Surrogate-model predictions

[ML-estimated r2SCAN+rVV10] LuRh₂ (111)/ZnSiO₃ (100) junction (remark: this method failed a lab check: work of separation): work of separation = 3.63 J/m²
[ML-estimated r2SCAN+rVV10] P6/mmm ZrB2(10-11) on Fd-3m PrPt2(110): work of separation = 3.43 J/m²
[ML-estimated r2SCAN+rVV10] K (110) bonded to C-terminated WC (0001) (remark: this method has passed no lab check, and failed one on pairs that react): work of separation = 1.64 J/m²
[ML-estimated r2SCAN+rVV10] ZrGe₂ (010)/Ta₂Si (211) junction: work of separation = 3.39 J/m²
[ML-estimated r2SCAN+rVV10] R-3c TeO3(10-11) on Pmc21 AlGaN2(010) [wurtzite (10-10)]: work of separation = 1.91 J/m²
[ML-estimated r2SCAN+rVV10] I4/mmm MoSi2(101) on Pmc21 InGaN2(010) [wurtzite (10-10)] (remark: this method failed a lab check: work of separation): work of separation = 2.55 J/m²
[ML-estimated r2SCAN+rVV10] R-3c Al2O3(11-23) on Fd-3m Si(110): work of separation = 1.21 J/m²
[ML-estimated r2SCAN+rVV10] Cu₃Al (001)/TaMoN (001) junction: work of separation = 1.79 J/m²
[ML-estimated r2SCAN+rVV10] Nb (110)/HfTe₅ (010) junction: work of separation = 1.7 J/m²
[ML-estimated r2SCAN+rVV10] TiIr₃ (111)/ScRh₃ (111) junction: work of separation = 5.38 J/m²
[ML-estimated r2SCAN+rVV10] P21/m ZrTe3(10-1) on P-4m2 Ga2AsP(100) [zincblende (110)] (remark: this method failed a lab check: work of separation): work of separation = 0.81 J/m²
[ML-estimated r2SCAN+rVV10] CuS (0001)/GaP (110) junction (remark: this method failed a lab check: work of separation): work of separation = 0.74 J/m²
[ML-estimated r2SCAN+rVV10] LaRh (010)/Ba₂SnO₄ (001) junction (remark: this method failed a lab check: work of separation): work of separation = 1.55 J/m²
[ML-estimated r2SCAN+rVV10] In (001)/YRh₂ (100) junction: work of separation = 2.67 J/m²
[ML-estimated r2SCAN+rVV10] Ce (111) bonded to Ti₅Si₃ (101̄0) (remark: this method has passed no lab check, and failed one on pairs that react): work of separation = 2.77 J/m²
[ML-estimated r2SCAN+rVV10] I4/m Ti5Te4(110) on Cmcm ZrSi(001): work of separation = 1.27 J/m²
[ML-estimated r2SCAN+rVV10] I-42d AgAlSe2(110) on F-43m AlAs(110): work of separation = 0.7 J/m²
[ML-estimated r2SCAN+rVV10] Cr₂AlC (0001)/IrSi (101) junction: work of separation = 4.72 J/m²
[ML-estimated r2SCAN+rVV10] NbGe₂ (0001)/Au (111) junction: work of separation = 2.46 J/m²
[ML-estimated r2SCAN+rVV10] TmIn₃ (111)/6H SiC (0001)B junction (remark: this method failed a lab check: work of separation): work of separation = 3.18 J/m²
[ML-estimated r2SCAN+rVV10] ThS₂ (100)/AlSb (100) junction: work of separation = 0.94 J/m²
[ML-estimated r2SCAN+rVV10] ZrSi (001)/Ca₂Ga₂O₅ (010) junction (remark: this method failed a lab check: work of separation): work of separation = 2.24 J/m²
[ML-estimated r2SCAN+rVV10] PrPt₂ (111)/BeO (0001)A junction (remark: this method failed a lab check: work of separation): work of separation = 2.44 J/m²
[ML-estimated r2SCAN+rVV10] SrCaGe (001)/Y₂S₃ (101̄) junction: work of separation = 0.87 J/m²